Approximate values: calculated results with some random noise added.

For reference, the approximate HSE06 ΔE$_m$ for migration in the (0 0 1) plane for He migration by the interstitial mechanism in WSe2 (P63/mmc, bulk 2H, charge 0) is 0.9 eV.
The table lists the approximate r2SCAN [0 1 0] migration barrier for Ar migration by the interstitial mechanism in YF3 (Pnma, orthorhombic, charge 0) (remark: In r2SCAN another form that isn't compact lies up to 0.2 eV below the one that the barrier counts from) as about 0.42 eV.
Density functional theory with approximate r²SCAN with HSE06 band edges puts the hole injection barrier for the AlSb(001)–Sc$_3$RuC$_4$ interface (remark: this method failed its lab check) at about 0.98 eV.
Approximate HSE06 predicts the pair binding energy (neutral pair from neutral constituents, positive means attraction) for a selenium–beryllium defect pair (Se$_\text{P}$–Be$_\text{In}$) in zincblende InP (F$\bar{4}$3m, #216) to be 1.79 eV.
The approximate r2SCAN number for the energy of segregation from the silicon interior to the interface of the Ge/Si(001) heterojunction with C on an interfacial Ge or Si site (sheet concentration of 0.84×10¹⁴ atoms/cm²) is 0.02 eV.
We consider a niobium–fluorine defect pair (Nb$_\text{Ti}$–F$_\text{O}$) in rutile TiO$_2$ (P4$_2$/mnm, #136) (remark: sensitive to the host's soft mode), for which the approximate HSE06 pair binding energy (neutral pair from neutral constituents, positive means attraction) is about 0.04 eV.
The value we adopt for the approximate HSE06 pair binding energy (neutral pair from neutral constituents, positive means attraction) of a chlorine–chlorine defect pair (Cl$_\text{Se}$–Cl$_\text{Se}$) in 2H-WSe$_2$ (P6$_3$/mmc, #194) is about 0.3 eV.
Note on a substitutional Ga impurity (Ge or Si site) at the Si$_{0.75}$Ge$_{0.25}$-on-Si(110) interface (sheet concentration of 1.19×10¹⁴ atoms/cm²) (remark: the alloy is an ordered stand-in): segregation energy E$_{seg}$ from the Si$_{0.75}$Ge$_{0.25}$ interior with approximate HSE06 is 0.04 eV.
In the approximate HSE06 description of a nitrogen–carbon defect pair (N$_\text{Ge}$–C$_\text{Ge}$) in Ge-I, the pair binding energy (neutral pair from neutral constituents, positive means attraction) is about 0.12 eV.
If approximate HSE06 is used for a vacancy–nitrogen defect pair (Va$_\text{As}$–N$_\text{As}$) in cubic GaAs (remark: N_As–v_As can rearrange into a lower defect), the resulting trap depth E$_c$ − E$_t$ (+/−) is 0.7 eV.
For a HfSe$_3$/SnS$_2$ heterobilayer, we find the approximate r²SCAN+rVV10 with HSE06 band edges conduction band offset (top layer relative to the bottom layer) to be -0.16 eV.
The value we adopt for the approximate HSE06 metastable trap depth E$_c$ − E$_t$ (0/−) of a fluorine–carbon defect pair (F$_\text{O}$–C$_\text{O}$) in HfZrO$_4$ (Pc, #7, alloy in an ordered configuration) is 2.95 eV.
With approximate r²SCAN+rVV10 with HSE06 band edges, the hole injection barrier for SiGe(110) (F$\bar{4}$3m) contacted by VRh$_3$(110) (Pm$\bar{3}$m) (remark: this method failed a lab check: a barrier's change between two metals on one substrate) is about 0.16 eV.
For an oxygen–silicon defect pair (O$_\text{i}$–Si$_\text{La}$) in A-type La$_2$O$_3$ (remark: the host may rearrange around Si_La–O_i(-3)), the approximate HSE06 metastable trap level E$_t$ − E$_v$ (2−/3−) is about 4.4 eV.
Note on Va$_\text{Al}$-mediated Ge$_\text{Al}$ diffusion in fcc Al (Fm$\bar{3}$m, #225): diffusion activation energy Q with approximate r2SCAN is about 1.49 eV.
Approximate HSE06 + SOC | an AlAs/ZnSe heterostructure, strained to Ge (110) (remark: this method failed a lab check: barrier for electrons) | conduction band offset (second layer relative to the first layer) | 0.0 eV
